Surrogate-model predictions

We ran surrogate HSE06 on interstitial Fe beside Zr at a Si site in β-Si3N4 and found that its binding energy for Zr_Si(0) + Fe_i(+3) → Zr_Si–Fe_i(+3) is 0.43 eV.
We ran ML-predicted r2SCAN on Ag on Al moving with a neighbouring V_Al carrying total charge -5 in Al2O3 (θ-phase) and found that its rate-limiting migration barrier is 2.19 eV.
We ran ML-HSE06 on the H interstitial in charge state +1 in In2O3 (bixbyite) and found that its migration barrier is 1 eV.
We ran ML-predicted DFT-HSE06 on B replacing Ti paired with a vanadium interstitial in anatase TiO$_{2}$ (I4$_{1}$/amd) and found that its E$_{bind}$ (B$_{\mathrm{Ti}}^{-1}$ + vanadium$_{\mathrm{i}}^{0}$ ⇌ (B$_{\mathrm{Ti}}$-vanadium$_{\mathrm{i}}$)$^{-1}$, > 0 is attractive) is 0.84 eV.